In place of calculations or measurements, all entries below give a machine-learned model's estimate of what the named method would yield. Some random noise has been added.

The surrogate r2SCAN interfacial segregation energy for an extra Ru atom between lattice sites at the buried interface of FeGe-covered Ge(001) (remark: an idealized interface) is -3.6 eV.
Within the surrogate r2SCAN approximation, the segregation energy (dopant energy at the best interface site minus that inside the semiconductor) for the P-on-Ge substitution in the interfacial region of Ca5Si3/Ge(001) (remark: an idealized interface) takes the value about -1.94 eV.
The surrogate r2SCAN result for the dopant segregation energy (positive if the dopant prefers the semiconductor interior to every interface site) of Mg substituting for Si at the Ba/Si(001) interface (remark: an idealized interface) is -1.6 eV.
Applied to one Sb atom in place of a host Ge atom at the Ge(001) face beneath a layer of Er5Si3 (Mn5Si3 type) (remark: an idealized interface), surrogate r2SCAN gives the dopant segregation energy (positive if the dopant prefers the semiconductor interior to every interface site) as -1.3 eV.
The surrogate r2SCAN number for the best-site segregation energy (interface minus semiconductor interior) of YAu on Si(110) with substitutional Bi on the Si site at the interface (remark: an idealized interface) is -1.8 eV.
Here the segregation energy (final minus initial energy as the dopant leaves the semiconductor interior for the best interface site) for the Bi-on-Si substitution located at the Si(001)/Sc2Pt boundary (remark: an idealized interface) is given by surrogate r2SCAN as -1.0 eV.
Note that the surrogate r2SCAN segregation energy (best interface site versus semiconductor bulk, negative values favour pile-up) for the amorphous HfTiO4/Si(001) interface with a single B atom replacing Si (remark: an idealized interface; a learned potential made the glass) is -0.3 eV.
If you need the segregation energy (negative when the best interface site is more stable than a site inside the semiconductor) for the Fe3Si (D03)/Si(111) heterointerface hosting Sb on a host lattice site (remark: an idealized interface), surrogate r2SCAN gives about -0.7 eV.
Estimated best-site segregation energy for an interstitial Au atom at the interface of Si(001) with an overlayer of amorphous La0.8Si0.2O1.6 (remark: an idealized interface; a learned potential made the glass) (surrogate r2SCAN): about -1.4 eV.
Result for an extra Fe atom between lattice sites at the boundary between Si(001) and a film of amorphous Zr0.9Y0.1O1.95 (remark: an idealized interface; a learned potential made the glass), surrogate r2SCAN level, dopant segregation energy: 0.1 eV.
For a system consisting of the H_i defect at the interface between Y2Au and Ge(001) (remark: an idealized interface), the surrogate r2SCAN bulk-to-interface segregation energy is -2.27 eV.
Within surrogate r2SCAN, the segregation energy (final minus initial energy as the dopant leaves the semiconductor interior for the best interface site) for the C interstitial at the interface that Ge(001) forms with Er3Si5 (remark: an idealized interface) comes to -2.9 eV.
With surrogate r2SCAN, the segregation energy (minimum dopant energy over interface sites minus its energy within the semiconductor) for interstitial Mn located at the Si(001)/Cd (hcp) boundary (remark: an idealized interface) is about -0.6 eV.
Q: What is the surrogate r2SCAN interfacial segregation energy for Ti3Cu4 on Si(110) with the Sb_Si substitutional defect at the interface (remark: an idealized interface)? A: -1.4 eV.
